In2O3 (R-3c), Ni on In's site, in the growth that favours it most
functional: ML-r²SCAN with HSE06 band edges
remark: further charges may be stable
defect formation energy at mid-gap: 0.97 eV

In5SnSb3Te (P1), interstitial H
functional: an ML model of the study of a defect (r²SCAN+rVV10, against HSE06's band edges)
remark: further charges may be stable
defect formation energy at mid-gap under the most favorable growth conditions: 1.37 eV

orthorhombic Li$_{4}$Sr$_{4}$Sb$_{3}$As (Pmc2$_{1}$, orthorhombic), missing Sr atom, at the allowed chemical potentials that minimize its formation energy
functional: ML-r²SCAN with HSE06 band edges
remark: further charges may be stable
defect formation energy at mid-gap: 1.27 eV

ZnMoTeO6 (P21212), As on Mo's site, in the growth that favours it most
functional: ML-r²SCAN+rVV10 with HSE06 band edges
remark: further charges may be stable
defect formation energy at mid-gap: 1.38 eV

BaCu2SnS4 (P3121), Al on Sn's site, in the growth that favours it most
functional: ML-r²SCAN+rVV10 with HSE06 band edges
remark: further charges may be stable
defect formation energy at mid-gap: 0.07 eV

orthorhombic MgAlSbTe (Pca2$_{1}$, orthorhombic), Mg antisite on the Sb site, at the allowed chemical potentials that minimize its formation energy
functional: ML-r²SCAN with HSE06 band edges
remark: further charges may be stable
defect formation energy at mid-gap: 2.63 eV

orthorhombic MgBeSb$_{4}$ (F222, orthorhombic), O dopant on a Mg site, at the allowed chemical potentials that minimize its formation energy
functional: ML-r²SCAN+rVV10 with HSE06 band edges
remark: further charges may be stable
defect formation energy at mid-gap: 2.95 eV

monoclinic CaAgBiTe$_{3}$ (P2$_{1}$/m, monoclinic), missing Te atom, at the allowed chemical potentials that minimize its formation energy
functional: ML-r²SCAN+rVV10 with HSE06 band edges
remark: further charges may be stable
defect formation energy at mid-gap: 1.67 eV

BaSO4 (P21/c), O vacancy, in the growth that favours it most
functional: ML-r²SCAN with HSE06 band edges
remark: further charges may be stable
defect formation energy at mid-gap: 0.82 eV

tetragonal Pd$_{8}$BrCl$_{7}$O$_{4}$ (I4$_{1}$md, tetragonal), missing O atom, at the allowed chemical potentials that minimize its formation energy
functional: ML-r²SCAN with HSE06 band edges
remark: further charges may be stable
defect formation energy at mid-gap: 1.38 eV

monoclinic MgCo$_{2}$O$_{6}$ (C2/m, monoclinic), Al dopant on a Mg site
functional: an ML model of the study of a defect (r²SCAN, against HSE06's band edges)
remark: further charges may be stable
defect formation energy at mid-gap under the most favorable growth conditions: 0.62 eV

monoclinic Ba$_{2}$GeTe$_{3}$ (C2/c, monoclinic), Ba antisite on the Te site, at the allowed chemical potentials that minimize its formation energy
functional: ML-r²SCAN+rVV10 with HSE06 band edges
remark: further charges may be stable
defect formation energy at mid-gap: 3.51 eV

monoclinic RbZnPO$_{4}$ (P2$_{1}$/c, monoclinic), N dopant on an O site, at the allowed chemical potentials that minimize its formation energy
functional: ML-r²SCAN with HSE06 band edges
remark: further charges may be stable
defect formation energy at mid-gap: 2.34 eV

HgS (F-43m), Sr on Hg's site, in the growth that favours it most
functional: ML-r²SCAN+rVV10 with HSE06 band edges
remark: further charges may be stable
defect formation energy at mid-gap: 0.93 eV

Rb2K2BeAs2 (R-3m), interstitial Rb, in the growth that favours it most
functional: ML-r²SCAN+rVV10 with HSE06 band edges
remark: further charges may be stable
defect formation energy at mid-gap: 0.24 eV

cubic ordered Si$_{0.5}$Ge$_{0.5}$ (F$\bar{4}$3m, cubic), Ga dopant on a Ge site
functional: an ML model of the study of a defect (r²SCAN, against HSE06's band edges, with one trapped carrier's self-interaction removed)
remark: further charges may be stable
defect formation energy at mid-gap under the most favorable growth conditions: 0.17 eV

rhombohedral LaBiO$_{3}$ (R3c, rhombohedral), H at an interstitial site
functional: an ML model of the study of a defect (r²SCAN, against HSE06's band edges)
remark: further charges may be stable
defect formation energy at mid-gap under the most favorable growth conditions: 0.65 eV

trigonal Mg$_{3}$RuI$_{8}$ (P$\bar{3}$m1, trigonal), Cu dopant on a Mg site
functional: an ML model of the study of a defect (r²SCAN+rVV10, against HSE06's band edges)
remark: further charges may be stable
defect formation energy at mid-gap under the most favorable growth conditions: 0.04 eV

triclinic BeTiSe$_{3}$ (P1, triclinic), missing Be atom, at the allowed chemical potentials that minimize its formation energy
functional: ML-r²SCAN with HSE06 band edges
remark: further charges may be stable
defect formation energy at mid-gap: 0.91 eV

hexagonal InP (P6$_{3}$mc, hexagonal), Ni at an interstitial site
functional: an ML model of the study of a defect (r²SCAN+rVV10, against HSE06's band edges)
remark: further charges may be stable
defect formation energy at mid-gap under the most favorable growth conditions: 1.93 eV

cubic BP (F$\bar{4}$3m, cubic), Cu at an interstitial site, at the allowed chemical potentials that minimize its formation energy
functional: ML-r²SCAN with HSE06 band edges
remark: further charges may be stable
defect formation energy at mid-gap: 3.97 eV

TiO2 (P42/mnm), Cu on Ti's site
functional: an ML model of the study of a defect (r²SCAN, against HSE06's band edges, with one trapped carrier's self-interaction removed)
remark: further charges may be stable
defect formation energy at mid-gap under the most favorable growth conditions: 0.99 eV

AcSbTe3 (R3m), interstitial H
functional: an ML model of the study of a defect (r²SCAN+rVV10, against HSE06's band edges)
remark: further charges may be stable
defect formation energy at mid-gap under the most favorable growth conditions: 1.50 eV

monoclinic Cu$_{3}$POSe$_{3}$ (Cm, monoclinic), Mg dopant on a Cu site, at the allowed chemical potentials that minimize its formation energy
functional: ML-r²SCAN with HSE06 band edges
remark: further charges may be stable
defect formation energy at mid-gap: 2.41 eV